* K2UO4 (I4/mmm), Sc incorporated on the U sublattice: ML-DD-RSH-CAM (remark: further charges may be stable) trap level E_t − E_v (1+/0) 2.59 eV
* Zr3TiGe2O12 (P21), F on O's site: ML-r2SCAN with HSE06 band edges (remark: further charges may be stable) trap level E_t − E_v (1+/0) 3.89 eV
* Pa3Rh3Sb4 (I-43d), interstitial H atom: ML-r2SCAN with HSE06 band edges (remark: further charges may be stable) trap level E_t − E_v (1+/0) 0.63 eV
* K8TiGeO8 (C2/c), Cr on K's site: ML-r2SCAN with HSE06 band edges (remark: further charges may be stable) trap level E_t − E_v (1+/0) 3.38 eV